Rough figures, taken from calculations and perturbed at random

Interstitial Si adjacent to a substitutional Al atom in diamond cubic elemental silicon [Fd-3m] was studied in approximate HSE06 (remark: Al_Si–Si_i(+1) has rearranged away from the named sites), where its binding energy (positive if they attract) (Fermi level at the conduction band's bottom) equals 1.16 eV.
Within approximate HSE06, Hf on Al's site next to Y on Al's site in wurtzite AlN [P63mc] is found to have a transition level below conduction band (+1/0) of 0.98 eV.
Within approximate HSE06, N replacing O in monoclinic gallium sesquioxide is found to have a transition level above valence band (+1/0) of 1.8 eV.
Ti on Hf's site next to interstitial H in HfSiO4 [I41/amd] was studied in approximate HSE06, where its binding energy (positive if they attract) (Fermi level at the conduction band's bottom) equals -0.34 eV.